Within ML-r2SCAN with HSE06 band edges, NbB on InAlP2(110) (remark: this method failed a lab check) is found to have an electron barrier of 1.01 eV.
Within ML-r2SCAN with HSE06 band edges, the H-terminated diamond(001)/ZrGa$_{2}$ interface (remark: this method failed a lab check) is found to have an electron barrier of 4.82 eV.
HfGa3 on AlSb(001) was studied in ML-r2SCAN with HSE06 band edges (remark: this method failed a lab check), where its electron barrier equals 0.95 eV.
Within ML-r2SCAN with HSE06 band edges, the 3C-SiC(001)/La$_{4}$Rh$_{3}$ interface (remark: this method failed a lab check) is found to have an electron barrier of 0.53 eV.
ZnO(10-10) contacted by ErH2 was studied in ML-r2SCAN with HSE06 band edges (remark: this method failed a lab check; 4f levels left out), where its electron barrier equals -0.26 eV.
the ZnO(000-1)/ZrCr$_{2}$ interface was studied in ML-r2SCAN with HSE06 band edges (remark: this method failed a lab check), where its electron barrier equals 0.16 eV.
Within ML-r2SCAN with HSE06 band edges, the Si(110)/Hf$_{5}$Si$_{3}$ interface, with segregated Li (remark: this method failed a lab check) is found to have an electron barrier of 0.35 eV.
Within ML-r2SCAN with HSE06 band edges, V3Ir on Si(110), with segregated Pd (remark: this method failed a lab check) is found to have an electron barrier of 0.64 eV.